Estimates, from a fitted model

Columns: ML-estimated volume per atom [Å³ per atom]; ML-estimated bulk modulus [GPa]; ML-estimated linear thermal expansion coefficient [10⁻⁶ K⁻¹]; ML-estimated enthalpy of formation [eV/atom]; ML-estimated Debye temperature θ_D [K]
Ag2H3C6SBrO4: 13.30, 17.8, 24.7, -0.35, 207
Si16H8BrI4O4S8: 22.1, 15.7, 18.0, -0.56, 217
ScVAg6Te2O11: 14.50, 65, 14.0, -1.31, 241
Ca2NiP2(H2Se5)2: 20.9, 31.4, 17.5, -0.60, 214
ZnHgPHO5: 11.38, 78, 10.1, -1.72, 304
Fe2BiGaS5: 20.3, 50.0, 12.0, -0.61, 259
N0.23P0.77: 16.69, 42.0, 7.9, -0.04, 378
BaO8V2Zn2: 14.61, 61, 9.4, -2.48, 336
Tl2As2Se7: 27.3, 21.6, 19.5, -0.17, 143
Sr4Cu5W3O18: 12.38, 117, 10.5, -2.14, 384
ErCuW2O8: 12.25, 121, 8.1, -2.40, 342
SrAgP3O9: 13.52, 59, 12.4, -2.46, 376
Yb2Cu2Ga: 20.3, 62, 18.0, -0.39, 213
H10PdC3N2F2O: 8.96, 17.5, 27.1, -0.58, 297
NbH8N2Cl7: 15.78, 11.7, 32.4, -0.87, 228
CeIrAl3: 18.72, 105, 11.4, -0.81, 291
CuH7C3ClO: 9.95, 15.7, 24.9, -0.29, 293
K10C13S2NO2: 20.8, 21.4, 28.3, -0.45, 250
KNiI3: 34.1, 16.0, 30.5, -0.84, 126
BaHf0.3Ti0.7Fe0.008O3: 13.37, 149, 8.8, -3.51, 463
ClF5: 14.99, 8.1, 44.0, -0.71, 184
MgB6Br6N4O8: 19.31, 16.3, 20.3, -1.39, 218
C2Hg2OP2: 20.1, 21.5, 17.4, 0.06, 161
CuGeSe2: 22.3, 56, 10.0, -0.31, 240
RbSbSeO4F2 (Pna21): 16.48, 26.7, 23.9, -1.80, 242
CdH6C2OYCl: 11.90, 26.1, 20.2, -0.75, 289
Nd2Fe15Zn2: 14.27, 112, 12.0, -0.04, 337
Ce2PdAu2: 23.5, 81, 14.0, -0.81, 161
Pm0.3Cd0.7: 24.7, 57, 16.2, -0.41, 212
GdSeO (No. 64): 19.09, 88, 12.2, -2.74, 275
Cs3VBi10S19: 27.9, 26.3, 18.5, -0.57, 167
Ga3ReO8: 10.53, 190, 7.6, -1.95, 519